Calculated results with some random noise added

* β-gallium oxide [C2/m, No. 12], Ca(Ga)-V(Ga) pair: approximate DFT-HSE06 (remark: Ca_Ga–v_Ga(-3) may not be converged; Ca_Ga–v_Ga can rearrange into a lower defect) transition level above valence band (-1/-3) 2.61 eV
* ferroelectric orthorhombic hafnium oxide, Al(Hf)-Zr(Hf) pair: approximate DFT-HSE06 (remark: the host may rearrange around Al_Hf–Zr_Hf(+2); the host may rearrange around Al_Hf(+1)) binding energy (positive if they attract) (Al_Hf(+1) + Zr_Hf(0) + h⁺ → Al_Hf–Zr_Hf(+2)) 0.52 eV